These calculated values have been blurred a little, so none is exact

| Compound | Case | Method | Remark | Result |
|---|---|---|---|---|
| β-Si3N4 | P on Si's site next to Ti on Si's site | approximate HSE06 | some electrons of P_Si–Ti_Si(-5) may be the host's own; P_Si–Ti_Si(-5) may not be converged; some electrons of P_Si(-3) may be the host's own | binding energy (positive if they attract) (P_Si(-3) + Ti_Si(-2) → P_Si–Ti_Si(-5)) -1 eV |
| silicon | N atom occupying a Si site paired with a C atom at an interstitial site | approximate HSE06 | - | fixed-charge binding energy (q = +1) 2.76 eV |